According to ML-r²SCAN, hexagonal molybdenum nitride MoN$_2$ (space group No. 187) has a ΔE(VB1–VB2) of 1.07 eV.